Surrogate-model predictions for real and hypothetical materials (not simulated directly)

Calculations on HfWZr (P-62m) with ML-DFT (r2SCAN) yield an electron-phonon resistivity at 300 K of 76 μΩ-cm. Calculations on monolayer MoSSe (Se side down) on Y(0001) with ML-r2SCAN+rVV10 yield a Wad (unrelaxed) of 1.71 J/m2. Calculations on cubic Ge2As5Pb3N15 (F-43m) with ML-DFT (r2SCAN) yield a rigidity modulus of 79 GPa. With an ML model of a dielectric-dependent hybrid + spin-orbit coupling, we obtain for the BaGe0.75Hf0.25O3/LaLu0.25Al0.75O3 interface, coherently strained to (001)-oriented BaHf0.25Ge0.75O3 (remark: this method failed a lab check) a CBM of LaAl0.75Lu0.25O3 relative to BaHf0.25Ge0.75O3 of 2.76 eV. Calculations on hexagonal NiCuSi (P63/mmc) with ML-DFT (r2SCAN) yield an unscreened plasma frequency of 6.64 eV. Calculations on monoclinic BaVO(PO4) (C2/c) with ML-hybrid DFT (HSE06) yield a high-frequency relative permittivity of 3.68. With ML-DFT (r2SCAN), we obtain for a hexagonal Sr10O(NbO4)6(10-11) slab (P-6) an E_surf of 0.92 J/m2. Calculations on Ti(Mg) in rhombohedral MgTiN2 (R-3m) with ML-hybrid DFT (HSE06) (remark: further charges may be stable) yield a (+/0) defect level above the top of the valence band of 1.38 eV. With ML-DFT (r2SCAN), we obtain for an amorphous SiO2–HfO2 dielectric stack incorporating a layer of Nd–P–O with cation fractions of 50% Nd and 50% P (remark: a learned potential made the glass; this method failed a lab check; the HfO2 is largely crystalline) a Vth change of -0.439 V. With ML-r2SCAN+D3, we obtain for non-crystalline Ga0.38Si0.32Te0.3 (remark: a learned potential made the glass) an estimated energy gap excluding band tails of 1.41 eV. Calculations on monoclinic RaBe2H6 (C2/c) (T/K = 300) with ML-DFT (r2SCAN) yield an isotope-pure lattice thermal conductivity (LTC) of 3.7 W m-1 K-1. With ML-r2SCAN+U+rVV10, we obtain for Sn2VF6 (P-3m1) a rigidity modulus of 14.7 GPa. With ML-hybrid DFT (HSE06), we obtain for Na3Ag3Lu4O9 (P2/m) a high-frequency relative permittivity of 3.71. Calculations on a tetragonal La2BaO2(001) slab (I4/mmm) with ML-DFT (r2SCAN) yield an E_surf of 0.43 J/m2. Calculations on tetragonal NbCu2 (I41/amd) with ML-DFT (r2SCAN) yield a compression modulus of 176 GPa. With ML-DFT (r2SCAN), we obtain for Zn2Fe5AuB2 (P4/mbm) an unscreened plasma frequency of 3.26 eV.